Estimated by a model fitted to DFT

Q: What does estimated r2SCAN+rVV10 give for the cubic TaN(100)/CaAg(010) interface?
A: The work of separation is 1.18 J/m².

Q: What does estimated r2SCAN+rVV10 give for F-43m AlSb(111)B on R-3 ZnTiO3(0001)?
A: The work of separation is 1.62 J/m².